Estimates, from a fitted model

# ML-estimated band gap [electron volts]; ML-estimated volume per atom [Å³]; ML-estimated formation enthalpy per atom [eV per atom]; ML-estimated melting point [K]
GeSb2Te2Se3 | 0.57 27.9 -0.21 820
InCuSe1.23S0.77 | 1.11 23.0 -0.55 1200
CrSi0.8Ge0.2Te3 | 0.36 26.9 -0.30 1100
Li3Zn(BO2)5 | 4.69 9.48 -2.55 1100
LaSbH6Ir (F-43m) | 1.86 12.73 -0.43 970
BaCdSe2 | 2.29 29.9 -1.51 1400
Rb2PdBr3.61I0.39 | 1.67 37.6 -1.38 740
Mg3Al2Si6O18 | 8.76 11.85 -3.24 1900
LiMg0.25Be0.75Bi | 0.45 20.3 -0.27 970
SiPbS3 | 2.63 23.6 -0.73 1000
EuGe4Si2Ir4 | 0.49 16.98 -0.61 1700
Ag6P2PbO9 | 2.54 14.28 -1.28 1000
Ba8Al2IrO5.6S8.4 | 1.39 23.1 -2.36 1600
Ba0.9Ca0.1Mn2As2 | 0.78 23.3 -0.83 1700
Cu0.99Co0.01H10SO9 | 3.59 8.68 -1.12 510
CaCrF4 | 4.96 13.38 -3.47 1300